Estimated by a model fitted to DFT

c-Si, complex of substitutional Pd on the Si sublattice and Te in place of one Si atom by ML-estimated HSE06 => binding energy for all-neutral constituents 1.65 eV
bulk hexagonal BN, Mg occupying one B site immediately neighbouring a single F atom replacing N by ML-estimated HSE06 => charge-conserving binding energy for F_N(+1) + Mg_B(-1) → F_N–Mg_B(0) 3.75 eV